Estimated by a model fitted to DFT

monoclinic hafnium dioxide (space group P21/c), carbon-for-hafnium substitution complexed with hydrogen at an interstitial site; surrogate HSE06 hybrid DFT; binding energy (positive if they attract) (Fermi level at the conduction band's bottom): 1.12 eV
sapphire (aluminium oxide), carbon-for-oxygen substitution complexed with a tin-for-aluminum substitution; ML-HSE06 hybrid DFT (remark: shallow levels aren't counted); transition level above valence band (-1/-3): 7.14 eV
gallium(III) nitride, lithium-for-gallium substitution complexed with sodium at an interstitial site; ML-predicted HSE06 hybrid DFT; binding energy (positive if they attract) (Fermi level at the conduction band's bottom): 1.7 eV
cubic carborundum (space group F-43m), diffusion of interstitial ruthenium, 3C, q = +1; surrogate HSE06 hybrid DFT; migration barrier: 2.42 eV
aluminium nitride, iodine-for-nitrogen substitution complexed with a manganese-for-aluminum substitution; ML-predicted HSE06 hybrid DFT (remark: shallow levels aren't counted); transition level above valence band (+2/+1): 1.35 eV